These calculated values have been blurred a little, so none is exact

Crystal	Symmetry	System	Theory	Remark	Result
alpha-Al2O3	R-3c	Zn on Al's site next to Zn on Al's site	approximate hybrid DFT (HSE06)	-	pair binding energy (Zn(Al)^× + Zn(Al)^• -> (Zn(Al)–Zn(Al))^•, positive if bound) 0.01 eV
α-germanium	-	pair made of a substitutional Sn atom and a substitutional Sn atom	approximate hybrid DFT (HSE06)	-	pair binding energy (neutral pair from neutral constituents, positive if bound) -0.19 eV
zincblende indium monophosphide	-	Ru interstitial migration, charge state +1, unpaired electrons: 3	approximate hybrid DFT (HSE06)	The search reached its limit of time before it had tried every likely hop, so a lower path is likelier than usual	migration barrier for 3D percolation 0.67 eV
wurtzite gallium mononitride	-	pair made of a Mn substitutional on Ga and a Be substitutional on Ga	approximate hybrid DFT (HSE06)	-	pair binding energy (Fermi energy at the conduction band edge, positive if bound) 0.05 eV
rhombohedral LaAlO3	R-3c	N on O's site next to Sr on La's site	approximate hybrid DFT (HSE06)	-	pair binding energy (N(O)^•••• + Sr(La)′ -> (N(O)–Sr(La))^•••, positive if bound) 0.25 eV
rocksalt magnesium monoxide	-	S interstitial migration, charge state +2	approximate hybrid DFT (HSE06)	-	migration energy in the (1 1 1) plane 1.05 eV
zincblende zinc monoselenide	F-43m	selenium divacancy	approximate hybrid DFT (HSE06)	-	pair binding energy (Fermi energy at the conduction band edge, positive if bound) 0.1 eV
h-boron nitride	P63/mmc	pair made of a Mg substitutional on B and an Al substitutional on B	approximate hybrid DFT (HSE06)	Al_B–Mg_B(-1) is lower with its parts further apart	pair binding energy (Al(B)^× + Mg(B)′ -> (Al(B)–Mg(B))′, positive if bound) 0.93 eV